At the ML-r2SCAN shifted to the HSE06 gap+SOC level, CaYb(CN2)Cl2 (No. 8) shows a predicted blueshift of the absorption onset from the bandgap of 0.10 eV.

According to ML-r2SCAN+rVV10 shifted to the HSE06 gap, Mg(NH3)4Cl2 (No. 33) has a predicted blueshift of the absorption onset from the bandgap of 0.13 eV.

According to ML-r2SCAN+rVV10 shifted to the HSE06 gap, C8H2Ag5Cl5O9 (P-1) has a predicted blueshift of the absorption onset from the bandgap of 0.13 eV.

According to ML-r2SCAN+U shifted to the HSE06 gap, Cs2NaCoF6 (C2/m) has a predicted blueshift of the absorption onset from the bandgap of 0.34 eV.

At the ML-r2SCAN shifted to the HSE06 gap level, Y2Mg2GaFeS8 (No. 5) shows a predicted blueshift of the absorption onset from the bandgap of 0.13 eV.

According to ML-r2SCAN shifted to the HSE06 gap, Bi2Cu2O5 (No. 2) has a predicted blueshift of the absorption onset from the bandgap of 0.10 eV.

According to ML-r2SCAN shifted to the HSE06 gap, La2Sc4Cu4Ni2O15 (No. 55) has a predicted blueshift of the absorption onset from the bandgap of 0.28 eV.

At the ML-r2SCAN+rVV10 shifted to the HSE06 gap level, Mg2BN2Cl (No. 187) shows a predicted blueshift of the absorption onset from the bandgap of 0.78 eV.